Estimated by a model fitted to DFT

At the estimated HSE06 level, Se on O's site next to a vacancy of Hf in monoclinic HfO2 shows a binding energy for all-neutral constituents of 5.86 eV.
At the ML-predicted HSE06 level, As on Si's site next to Mg on Si's site in 4H-SiC shows an energy gain upon As_Si(+1) + Mg_Si(-1) → As_Si–Mg_Si(0) of 0.55 eV.
According to estimated HSE06, the Na_Zr substitutional defect as a nearest neighbour of a single Re atom replacing Zr in Hf0.5Zr0.5O2 in hafnia's polar orthorhombic form, with Hf and Zr in alternate (001) planes (remark: shallow levels aren't counted) has a distance of the -3/-4 level below the conduction band of 0.58 eV.
At the surrogate HSE06 level, Ba on Zr's site next to W on Zr's site in baddeleyite (ZrO2) shows a neutral binding energy of 4.46 eV.